Machine-learning estimates, not calculations

estimated r2SCAN+rVV10 gives the orthorhombic Cu3Ge(100)/tetragonal CuAu(110) interface a work of separation of 2.59 J/m².
estimated r2SCAN+rVV10 predicts that the cubic Fe(111)/rhombohedral CdCl2(0001) interface (remark: this method failed a lab check: work of separation) has a work of separation of 0.57 J/m².